Machine-learning estimates, not calculations

At the estimated DFT-HSE06 level, Au_i migration in germanium (Ge) (q = +1) shows a migration barrier of 0.16 eV.

According to ML-predicted DFT-r2SCAN, Mo migration by the interstitial mechanism in Sc2O3 [Ia-3] (bixbyite, charge +6) has a migration barrier of 2.38 eV.

According to ML-predicted DFT-r2SCAN, As migration by the vacancy mechanism in HfO2 [P21/c] (monoclinic, on O's site, paired with a vacancy of O, charge -1) has a migration barrier of 3.25 eV.

According to surrogate DFT-r2SCAN, Sb_i migration in corundum aluminum oxide (q = +1) has a migration barrier of 2.19 eV.

According to ML-estimated DFT-r2SCAN, Br_i migration in cuprite copper(I) oxide (q = +1) has a migration barrier of 0.42 eV.

At the ML-estimated DFT-r2SCAN level, Ba_i migration in magnesia (MgO) (q = +2) shows a migration barrier of 2.7 eV.

According to estimated DFT-r2SCAN, Sb migration by the vacancy mechanism in W [Im-3m] (bcc, on W's site, paired with a vacancy of W) has a migration barrier of 2.29 eV.

At the ML-DFT-HSE06 level, Na migration by the interstitial mechanism in YOF [R-3m] (rhombohedral, charge +1) shows a migration barrier of 1.92 eV.